Learned estimates of DFT results (not calculations):

compound & space group & case & functional & remark & result \\
\hline
Ca3ZrSi2N6 & C2/m & - & ML-HSE06 & - & high-frequency dielectric constant 5.5 \\
ScAl2P3 & Cc & interstitial Al & ML-HSE06 & further charges may be stable & (0/+1) thermodynamic transition level above the valence band edge 2.0 eV \\
Mg$_2$Zn$_2$Si$_4$As$_7$P & P$\bar{1}$ & - & ML-r2SCAN+rVV10 & - & average linear thermal expansion coefficient at 300 K 5 ppm/°C \\
Zr$_6$Zn$_5$P$_8$O$_{37}$ & R$\bar{3}$ & - & ML-HSE06, on the structure from r2SCAN & - & high-frequency dielectric constant (HSE06) 3.1 \\
B in the Ru matrix (T = 600 K) & - & - & ML-r²SCAN & - & free energy change per solute atom on segregation from the bulk to grain boundaries -1.7 eV \\
monoclinic Ni$_3$Sn$_4$ (20$\bar{1}$) on an orthorhombic Cu$_2$GeTe$_3$ (101) substrate & - & - & ML-r2SCAN+rVV10 & this method failed a lab check & work of interfacial separation 1.3 J m⁻² \\
MnFeGe & P$\bar{4}$m2 & manganese–germanium anti-site defect pair, charge: 0 & ML-r²SCAN & - & site-exchange energy for two neighboring atoms 1.5 eV \\
RbYS$_2$ & R$\bar{3}$m & substitutional Zr on the Y site (ZrY), in the growth that favours it most & ML-r2SCAN+rVV10 with HSE06 band edges & further charges may be stable & formation energy with the Fermi level at midgap -0.6 eV \\
Si$_6$PdRh & R$\bar{3}$ & - & ML-r²SCAN & - & formation enthalpy -0.2 eV per atom \\
YRh$_5$ contact to AlSb (110) & - & - & ML-r²SCAN & - & interfacial energy γ -1.2 J m⁻² \\
Fe(110) on NaF(110) (rock salt structure) & - & - & ML-r2SCAN+rVV10 with HSE06 band edges & - & Schottky barrier to the conduction band 2.8 eV \\
LaScO$_3$ (100) with a Ni (111) overlayer & - & - & ML-r2SCAN+rVV10 & this method failed a lab check & work of separation (WoS) 1.6 J m⁻² \\
Cd3W(H2PO3)8·4H2O & P1 & - & ML-r2SCAN+rVV10 & - & effective mass of electrons 1.3 m_0 \\
Zr$_2$Ti$_9$Fe$_3$Bi$_6$W$_4$ & P1 & neutral Fe vacancy (VFe), Fe-rich & ML-r²SCAN & - & defect formation energy 1.1 eV \\
Ir3Tc on amorphous SiO2 & - & - & ML-r²SCAN & a learned potential made the glass & W$_{sep}$ (unrelaxed) 0.8 J m⁻² \\
Al$_2$Ga$_2$FeCoB$_2$ & C2/m & (11$\bar{3}$)-oriented surface & ML-r²SCAN & - & work function 4.5 eV \\
Na$_2$MnSe$_2$ & Ibam & - & ML-r²SCAN & - & effective mass of electrons 0.4 m_0 \\
Y3Co on amorphous HfO2 & - & - & ML-r²SCAN & a learned potential made the glass; this method failed a lab check & effective work function (EWF) 3.3 eV \\
a-Si-Al-Sr-O (cation ratio Si:Al:Sr = 39:33:28) & - & - & an ML model of a learned potential & - & mass density 3.1 g/cm^3 \\
MgCo4SbP2 & P4/mmm & - & ML-r²SCAN & - & free-carrier plasma frequency 3.9 eV \\
Sr$_4$ZnO$_5$ & Pmn2$_1$ & O diffusing interstitially, ion charge: 2, path: the easiest & ML-r2SCAN on a learned potential's paths & - & migration barrier E$_m$ 0.9 eV \\
amorphous silicon-selenium (47 at.% Si and 53 at.% Se) & - & - & ML-r2SCAN+D3 & a learned potential made the glass & predicted band gap (tail states excluded) 2.0 eV \\
Sc on AlGaN2(000-1) & - & - & ML-r²SCAN & - & interfacial energy γ -4.1 J m⁻² \\
Dy2O3 & P-3m1 & Nd on Dy's site & ML-r2SCAN with HSE06 band edges & further charges may be stable; 4f levels left out & (0/+1) thermodynamic transition level above the valence band edge 0.4 eV \\
BaSiTeO$_6$ & P$\bar{6}$c2 & - & ML-r²SCAN & - & directionally averaged lattice thermal conductivity κ$_l$ at 300 K for a monoisotopic composition (Peierls–Boltzmann equation, r2SCAN) 11 W m-1 K-1 \\
ordered Ge$_{0.25}$Si$_{0.75}$ & P$\bar{4}$m2 & substitutional Sb on the Ge site (SbGe), in the growth that favours it most & ML-r2SCAN with HSE06 band edges & further charges may be stable & formation energy with the Fermi level at midgap 0.6 eV \\
Gd2GaCo3Rh6 & P63/mmc & - & ML-PBEsol + spin-orbit coupling & - & ρ(300 K) 53 uOhm cm \\
Ba$_3$Ta$_6$Ge$_4$O$_{26}$ & P$\bar{6}$2m & - & ML-r²SCAN & - & predicted energy gap 3.6 eV \\
CaMgCoH$_6$ & F$\bar{4}$3m & (110)-oriented surface & ML-r²SCAN & - & work function 3.0 eV \\
Mg$_5$Fe$_6$V & Immm & - & ML-r²SCAN & - & free-carrier plasma frequency 3.3 eV \\
Zr$_6$ClS$_5$O$_{21}$F$_{15}$ & P1 & - & ML-HSE06 & - & predicted energy gap 4.3 eV \\
K$_3$OsNb$_2$O$_6$(BO$_3$)$_2$ & Ima2 & - & ML-r²SCAN & - & effective mass of electrons 1.9 m_0 \\